Estimates, from a fitted model

For each compound: ML-estimated Poisson's ratio; ML-estimated thermal conductivity [W/(m K)]; ML-estimated atomic volume [Å³]
Te2In is 0.29, 0.74, 32.6
AuGe$_{4}$ (gold germanide) is 0.34, 18.7, 19.08
As$_{4}$S$_{9}$Y$_{2}$ is 0.26, 1.28, 22.6
Zn$_{2}$O (zinc oxide) is 0.35, 8.3, 14.00
iodine(III) fluoride is 0.25, 1.14, 17.30
HoNbAl$_{2}$O$_{7}$ (holmium niobium aluminum oxide) is 0.29, 1.65, 11.25
AlHfGeN is 0.26, 26.0, 14.67
CsO1.72N0.15 is 0.35, 0.66, 22.3
Ge$_{0.1}$Al$_{0.9}$ is 0.32, 83, 16.85
intermetallic Ti$_{4}$VAl$_{7}$ is 0.22, 20.3, 15.91
TiV4P4C is 0.23, 13.0, 12.64
HfTi4NO4 is 0.27, 8.1, 11.07
intermetallic Al$_{0.4}$Pt$_{3.6}$ is 0.37, 42.0, 14.80
EuY$_{2}$Zr$_{3}$Se$_{10}$ (europium yttrium zirconium selenide) is 0.28, 0.82, 24.8
B$_{2}$Co$_{5}$ is 0.31, 19.7, 9.18
FeCrB is 0.23, 18.5, 9.19